Machine-learning estimates, not calculations

Calculations on the rhombohedral BaSiF₆(101̄0)/cubic Y₂Ti₂O₇(100) interface with estimated r²SCAN+rVV10 yield a work of separation of 0.94 J/m².